Approximate values from a learned model:

With ML-r²SCAN+rVV10 with HSE06 band edges, we obtain for Rh(001) on Al2O3(0001) (corundum structure) a Schottky barrier Φn of 5.43 eV.
With ML-r2SCAN meta-GGA, we obtain for Mg2HfO4 in Fd-3m an effective mass of holes of 2.71 mₑ.
With ML-r²SCAN with HSE06 band edges, we obtain for substitutional Fe on the Cu site in Cu2HgS2SiTe2 in #5 (growth conditions giving the lowest defect formation energy) (remark: further charges may be stable) an energy of defect formation with the Fermi level at the gap centre of 0.65 eV.
Calculations on Bi4P2Se3 in #164 with ML-r2SCAN meta-GGA yield an ε∞ (r2SCAN) of 26.5.
With ML-HSE06 hybrid DFT, we obtain for Na2O8P2RbSc in #164 an electronic dielectric constant of 2.61.
With ML-r²SCAN+rVV10, we obtain for melt-quenched amorphous Sb0.88Sn0.09Hf0.03 (remark: a learned potential made the glass) a Young's modulus E of 34.4 GPa.
With ML-r²SCAN on a learned potential's paths, we obtain for N migration by the interstitial mechanism in Zr6Nb6In2Ge6N17 in I4/mmm (path: the easiest) a diffusion barrier of 1.51 eV.
With an ML model of a dielectric-dependent hybrid with spin–orbit coupling, we obtain for Ba0.5Ca0.5TiO3/NaSbO3 on CaTiO3(001) (remark: this method failed a lab check) a conduction-band offset (second layer minus the first layer) of -0.78 eV.
With ML-r2SCAN meta-GGA, we obtain for AlCa4Ga5O12Te in #82 a bulk modulus of 84 GPa.
Calculations on the (101) surface of Sr3Al2P4 in C2/c with ML-r2SCAN meta-GGA yield a valence band maximum below the vacuum level of 3.93 eV.
With ML-r2SCAN meta-GGA, we obtain for Ag2CdPbS3Se in #62 a rigidity modulus of 10.9 GPa.
Calculations on TaOs in Pm-3m with ML-r2SCAN meta-GGA yield an estimated E_gap of 0.00 eV.